Estimates, from a fitted model

For each compound: ML-estimated volume per atom V₀ [Å³/atom]; ML-estimated Debye temperature Θ_D [K]; ML-estimated thermal conductivity [W/(cm K)]; ML-estimated Young's modulus [GPa]
orthorhombic NbYP$_{2}$ (space group Cmme, #67) is 18.60 444 0.10 190
Nd$_{2}$Y$_{0.1}$Mo$_{1.9}$O$_{9}$ is 13.91 366 0.021 110
monoclinic SrTe$_{4}$O$_{9}$ (space group C2/c, #15) is 15.99 248 0.013 59
CuC$_{6}$O$_{2}$Br$_{4}$H$_{5}$Se is 16.08 177 0.016 14
Ba$_{4}$Fe$_{3}$S$_{5.4}$Hf$_{0.6}$F$_{4}$ is 20.1 278 0.015 79
Fe$_{3}$Li$_{11}$Pr$_{12}$O$_{28}$ is 11.88 437 0.020 160
CaNaSb is 29.2 267 0.022 53
PrKP$_{2}$S$_{6}$ is 23.7 231 0.009 37
TlSeO2F (space group P21/m) is 18.02 164 0.008 28
LiF$_{4}$O$_{5}$SN$_{3}$ is 13.09 230 0.011 17
Nb$_{3}$NaN$_{5}$ is 11.57 513 0.12 270
Sn$_{4}$Rb$_{3}$F$_{11}$ is 19.86 192 0.010 27
C2Se0.9Te0.1S2N2 is 20.6 177 0.020 14
Fe$_{2}$Rb$_{2}$B$_{2}$O$_{7}$ is 15.00 345 0.034 64
monoclinic YHSeO$_{5}$ (space group P2$_{1}$/c, #14) is 12.14 397 0.022 90
CrKCs$_{2}$Cl$_{6}$ is 30.0 182 0.0067 25
SnLi$_{2}$C$_{4}$O$_{8}$ is 11.85 347 0.024 44
Nb$_{2}$SmKO$_{7}$ is 14.27 412 0.013 140
MgSe$_{2}$ is 22.3 300 0.029 78
Sm$_{2}$Ge$_{2.5}$Al$_{0.15}$O$_{3.5}$As$_{3.85}$ is 19.52 288 0.021 80
TaTmCa$_{2}$O$_{6}$ is 12.91 467 0.025 210
Mo$_{0.55}$W$_{0.45}$S$_{2}$ is 17.76 285 0.76 100
BaAg4As2 is 21.8 192 0.054 59
SbTe$_{2}$V$_{3}$O$_{15}$ is 13.90 347 0.025 74